Learned estimates of DFT results

When FeGe in contact with AlGaSb₂ (001) is calculated with ML-r²SCAN with HSE06 band edges (remark: this method failed a lab check), the n-type Schottky barrier height is 0.45 eV.
We ran ML-r²SCAN with HSE06 band edges on ZrAg in contact with ZnO (101̄0) (remark: this method failed a lab check) and found that its n-type Schottky barrier height is -0.31 eV.
We ran ML-r²SCAN with HSE06 band edges on Pt₃Pb in contact with β-Ga₂O₃ (001) (remark: this method failed a lab check) and found that its n-type Schottky barrier height is 1.16 eV.
When Pt₃In in contact with diamond (100) is calculated with ML-r²SCAN with HSE06 band edges (remark: this method failed a lab check), the n-type Schottky barrier height is 4.52 eV.